Compound	Symmetry	Theory	Refractive index in the long-wavelength limit
BaMnH9	P63/mmc	ML-r²SCAN shifted to the HSE06 gap	1.9
C₆H₇N₅O₄Mo	#2	ML-r²SCAN+rVV10 shifted to the HSE06 gap	1.9
TiLa₂As₂O₁₀	#62	ML-r²SCAN shifted to the HSE06 gap	1.9
CdTl₂CsCl₅	#71	ML-r²SCAN+rVV10 shifted to the HSE06 gap	1.9